Crystal, Space group, Functional, K [GPa]
monoclinic Ca5Mn8O23Sr3, Pm, ML-r2SCAN+U, 171
orthorhombic Au4Ge3InY3Zn4, Immm, ML-r²SCAN, 96
La3ZrTiZn5Ni12, P4/mmm, ML-r²SCAN, 119
trigonal Cr3Mo4Ru2Zr6, P-3m1, ML-r²SCAN, 151
La2Sc2N3, C2/m, ML-r²SCAN, 112
orthorhombic ErIO7Sn3, Fmmm, ML-r2SCAN+rVV10, 101
tetragonal In3Mn, I4/mmm, ML-r²SCAN, 54
tetragonal AuHf4Ru5, P4/mmm, ML-r²SCAN, 211